| Crystal | Space group | System | Method | Remark | Result |
|---|---|---|---|---|---|
| interface between Nb3In and gallium nitride (0001) | - | - | ML-r2SCAN with HSE06 band edges | this method failed a lab check | n-type barrier height 0.6 eV |
| YTh2N3 | P-3m1 | - | ML-DFT-r2SCAN | - | Drude plasma frequency 5.0 eV |
| ordered Al0.5In1.5TiO5 | P2_1 | - | ML-r2SCAN+U | - | effective mass (holes) 4 m0 |
| Y3PaMo4 | Cm | - | ML-DFT-r2SCAN | - | G 35 GPa |
| Ni4InN | C2/c | - | ML-DFT-HSE06 | - | estimated band gap 0.0 eV |
| CsScV2Te4 | Pmna | - | ML-DFT-r2SCAN | - | bulk modulus B0 34 GPa |
| InH18C19N2 | P-1 | - | ML-DFT-HSE06 | - | estimated band gap 1.7 eV |
| ruthenium diantimonide (101) [Pnnm]/aluminum niobate (20-1) [C2/m] interface | - | - | ML-r2SCAN+rVV10 with HSE06 band edges | - | VBM of the film relative to the substrate 2.7 eV |
| K12BaY13BiS25 | P1 | 300 K | ML-r2SCAN+rVV10 | - | lattice contribution to thermal conductivity in the isotopically pure limit 2.4 W/(m·K) |
| Y4C3S | Cmmm | - | ML-r2SCAN+rVV10 | - | Drude plasma frequency 2.4 eV |
| glassy Si0.129B0.682N0.188:H (15 at.% H, ρ = 1.779 g/cm³) | - | - | ML-r2SCAN+rVV10 | a learned potential made the glass | energy of formation -0.1 eV per atom |
| ordered Al0.75Ga1.25O3 | Ia-3d | Ga_Al + Al_Ga antisite pair, charge: 0 | ML-DFT-r2SCAN | - | E_f (close antisite pair) 0.2 eV |